Machine-learning estimates, not calculations

[ML-estimated r²SCAN+rVV10] Sr (10-11) with a WSi2 (001) overlayer: work of separation (WoS) = 2.38 J m-2
[ML-estimated r²SCAN+rVV10] Ba2PbO4 (112) with a TaSe3 (10-1) overlayer (remark: this method failed a lab check: work of separation): work of separation (WoS) = 0.4 J m-2
[ML-estimated r²SCAN+rVV10] Ni(111) on TiAl-ended Ti3AlN(111) (antiperovskite structure) (remark: this method has passed no lab check, and failed one on pairs that react): interfacial cleavage energy = 4.94 J m-2
[ML-estimated r²SCAN+rVV10] NdMg2 (110) with an Al (110) overlayer: work of separation (WoS) = 2.07 J m-2
[ML-estimated r²SCAN+rVV10] YScO3 (110) with a TbMg (111) overlayer (remark: this method failed a lab check: work of separation): work of separation (WoS) = 2 J m-2
[ML-estimated r²SCAN+rVV10] interface between Ag (001) and orthorhombic perovskite-structured CaSnO3 (001) (remark: this method failed a lab check: a work of adhesion's change between two substrates): interfacial cleavage energy = 1.04 J m-2
[ML-estimated r²SCAN+rVV10] BaAg5 (11-21) with a Hf3AlN (001) overlayer: work of separation (WoS) = 2.34 J m-2
[ML-estimated r²SCAN+rVV10] CdSnAs2 (110) with a Te (10-10) overlayer: work of separation (WoS) = 0.55 J m-2
[ML-estimated r²SCAN+rVV10] 4H SiC (0001)B with a ZrCl2 (0001) overlayer: work of separation (WoS) = 0.33 J m-2
[ML-estimated r²SCAN+rVV10] P63/mmc Zr(0001) on P4/mmm MnPt(101): work of separation (WoS) = 4.07 J m-2
[ML-estimated r²SCAN+rVV10] Si (100) with a Ru2Si (001) overlayer (remark: this method failed a lab check: work of separation): work of separation (WoS) = 4.44 J m-2
[ML-estimated r²SCAN+rVV10] Ni3Se2 (01-12) with a Ti2C (100) overlayer: work of separation (WoS) = 2.48 J m-2
[ML-estimated r²SCAN+rVV10] Tb (0001) with a Ti6Ge5 (010) overlayer: work of separation (WoS) = 2.97 J m-2
[ML-estimated r²SCAN+rVV10] LaCuO3 (01-12) with a TiAl (001) overlayer: work of separation (WoS) = 9.42 J m-2
[ML-estimated r²SCAN+rVV10] Hf(0001) on Ti-ended Ti2GaC(0001) (211 MAX structure) (remark: this method has passed no lab check, and failed one on pairs that react): interfacial cleavage energy = 4.2 J m-2
[ML-estimated r²SCAN+rVV10] NbFeSb (110) with a Pb (100) overlayer (remark: this method failed a lab check: work of separation): work of separation (WoS) = 1.71 J m-2
[ML-estimated r²SCAN+rVV10] hexagonal La (0001) with a LiPd (10-11) overlayer: work of separation (WoS) = 2.07 J m-2
[ML-estimated r²SCAN+rVV10] interface between Hf (0001) and rhombohedral perovskite-structured LaAlO3 (10−10) (remark: this method failed a lab check: a work of adhesion's change between two substrates): interfacial cleavage energy = 2.38 J m-2
[ML-estimated r²SCAN+rVV10] WC (10-11) with a SrSn2As2 (0001) overlayer: work of separation (WoS) = 1.91 J m-2
[ML-estimated r²SCAN+rVV10] interface between Mg (0001) and antifluorite-structured Li2O (111) (remark: this method failed a lab check: a work of adhesion's change between two substrates): interfacial cleavage energy = 0.28 J m-2
[ML-estimated r²SCAN+rVV10] Au(111) on Ti-ended Ti3SiC2(0001) (312 MAX structure) (remark: this method has passed no lab check, and failed one on pairs that react): interfacial cleavage energy = 4.58 J m-2
[ML-estimated r²SCAN+rVV10] interface between Mg (0001) and δ-MoN-structured MoN (10−11) (remark: this method has passed no lab check, and failed one on pairs that react): interfacial cleavage energy = 2.39 J m-2
[ML-estimated r²SCAN+rVV10] Pnma Ni2Ge(100) on I41/a CaZnF4(001) (remark: this method failed a lab check: work of separation): work of separation (WoS) = 0.67 J m-2
[ML-estimated r²SCAN+rVV10] MnBi (10-10) with a PtGe2 (101) overlayer: work of separation (WoS) = 1.47 J m-2